Formula & Method & Remark & VBO (film − the substrate) [eV] \\
\hline
film of YInO$_3$(10$\bar{1}$0) [P6$_3$cm] on CaS(100) [Fm$\bar{3}$m] & ML-r2SCAN+rVV10 with HSE06 band edges & - & -1.45 \\
film of La$_2$O$_2$S(0001) [P$\bar{3}$m1] on CeO$_2$(111) [Fm$\bar{3}$m] & ML-r2SCAN+rVV10 with HSE06 band edges & - & 0.83 \\
film of MgF$_2$(101) [P4$_2$/mnm] on LaBO$_3$(101) [Pnma] & ML-r2SCAN+rVV10 with HSE06 band edges & - & -2.72 \\
film of BaF$_2$(110) [Fm$\bar{3}$m] on ZnSe(100) [F$\bar{4}$3m] & ML-r2SCAN+rVV10 with HSE06 band edges & - & -4.52 \\
film of P(010) [Cmce] on Al$_2$O$_3$(01$\bar{1}$2) [R$\bar{3}$c], fit 2 & ML-r2SCAN+rVV10 with HSE06 band edges & - & 3.52 \\
film of Sb$_2$Se$_3$(100) [Pnma] on InN(11$\bar{2}$0) [P6$_3$mc] & ML-r2SCAN+rVV10 with HSE06 band edges & - & 0.68 \\
I-42d CuAlS2(110) on P63mc AlN(11-20) & ML-r2SCAN+rVV10 with HSE06 band edges & - & 1.48 \\
R-3m LiRhO2(10-14) on Fd-3m Si(110), fit 2 & ML-r2SCAN+rVV10 with HSE06 band edges & - & -1.03 \\
film of Li$_3$P(0001) [P6$_3$/mmc] on SrTiO$_3$(100) [Pm$\bar{3}$m] & ML-r2SCAN+rVV10 with HSE06 band edges & - & 2.66 \\
film of Gd$_2$O$_3$(110) [Ia$\bar{3}$] on Al$_2$O$_3$(01$\bar{1}$2) [R$\bar{3}$c] & ML-r2SCAN+rVV10 with HSE06 band edges & 4f levels left out & 0.47 \\
film of RbLuS$_2$(0001) [R$\bar{3}$m] on BeCl$_2$(0001) [R$\bar{3}$m] & ML-r2SCAN+rVV10 with HSE06 band edges & - & 6.38 \\
film of Ba$_2$NF(10$\bar{1}$4) [R$\bar{3}$m] on La$_2$O$_2$Se(01$\bar{1}$1) [P$\bar{3}$m1] & ML-r2SCAN+rVV10 with HSE06 band edges & - & 0.83 \\
film of KBr(100) [Fm$\bar{3}$m] on HoN(100) [Fm$\bar{3}$m], fit 2 & ML-r2SCAN+rVV10 with HSE06 band edges & 4f levels left out & -3.36 \\
film of MgBr$_2$(0001) [P$\bar{3}$m1] on CuAlO$_2$(11$\bar{2}$0) [R$\bar{3}$m] & ML-r2SCAN+rVV10 with HSE06 band edges & - & -2.71 \\
film of La$_2$SiO$_5$(100) [P2$_1$/c] on CaBr$_2$(110) [Pnnm] & ML-r2SCAN+rVV10 with HSE06 band edges & - & 0.20 \\
film of Zn$_2$SiO$_4$(11$\bar{2}$0) [R$\bar{3}$] on As$_2$Se$_3$(010) [P2$_1$/c] & ML-r2SCAN+rVV10 with HSE06 band edges & - & -2.43 \\